Neural-network predictions for possibly hypothetical materials.

C23H22BrN3O3 (P1, No. 1) / ML-r2SCAN+rVV10, averaged at 300 K / average effective mass of holes 11.4 m0
Ca8PbCu7F32 (P2) / ML-r2SCAN+U / mh 17.3 m0
RbNbMoO6 (Pmmn, No. 59) / ML-DFT (r2SCAN) / mh 3.4 m0
ZnIn3Al3SnN8 (P1, No. 1) / ML-r2SCAN+rVV10 / mh 1.44 m0
LiHgH7C7O5 (P21/c, No. 14) / ML-r2SCAN+U+rVV10 / mh 4.1 m0
Ba2Cr3O8 (P-1, No. 2) / ML-r2SCAN+U / mh 3.6 m0
C12H13Br3O5 (P-1) / ML-r2SCAN+rVV10 / mh 7.9 m0
Ni4MnO6 (C2/m, No. 12) / ML-r2SCAN+U / mh 2.23 m0